Estimates for ideal, clean interfaces

[surrogate r2SCAN+rVV10] HfB2(0001) deposited on Pt3Si(11-1): interface separation energy = 5.68 J/m²
[surrogate r2SCAN+rVV10] ThNi2(10-10) deposited on Ti3AlN(110): interface separation energy = 5.27 J/m²
[surrogate r2SCAN+rVV10] CrB4(101) deposited on TaP(001): interface separation energy = 5.26 J/m²
[surrogate r2SCAN+rVV10] Sc5Ge3(0001) deposited on Pr(0001): interface separation energy = 2.1 J/m²